Estimated by a model fitted to DFT

With estimated HSE06, we obtain for a nearest-neighbor pair of In in place of one Si atom and Be in place of one Si atom in 3C-SiC a neutral complex dissociation energy of 0.62 eV.
With surrogate HSE06, we obtain for the nearest-neighbour pair of the Mo-on-Ga substitution and Hf on the Ga sublattice in wurtzite GaN a binding energy for all-neutral constituents of 0.34 eV.
With surrogate HSE06, we obtain for the C interstitial adjacent to a single O atom replacing N in wurtzite AlN (space group P63mc) a binding energy at E_F = mid-gap of 0.7 eV.
With ML-estimated HSE06, we obtain for a complex of Ca at a Hf site and substitutional Ca on the Hf sublattice in monoclinic HfO2 (space group P21/c) a binding energy associated with Ca_Hf(0) + Ca_Hf(0) → Ca_Hf–Ca_Hf(0) of 0.58 eV.
With ML-HSE06, we obtain for germanium replacing an yttrium atom paired with substitutional magnesium on the yttrium sublattice in cubic Y2O3 (space group Ia-3) a Fermi-level-dependent binding energy at mid-gap of 0.53 eV.
Calculations on the nearest-neighbour pair of the O monovacancy and Sc occupying one In site in c-In2O3 with surrogate HSE06 yield a binding energy for E_F pinned at mid-gap of 0.07 eV.
With surrogate HSE06, we obtain for a vacant Si site beside a Ru_Si substitution in silicon a binding energy associated with Ru_Si(+1) + v_Si(-1) → Ru_Si–v_Si(0) of 2.81 eV.
Calculations on a complex of zinc substituting for gallium and interstitial chromium in β-Ga2O3 with estimated HSE06 yield a neutral complex dissociation energy of 3.55 eV.
Calculations on Al on Mo's site next to P on Mo's site in bulk 2H-MoS2 with ML-predicted HSE06 yield a fixed-charge binding energy for Al_Mo(-2) + P_Mo(-1) → Al_Mo–P_Mo(-3) of -0.3 eV.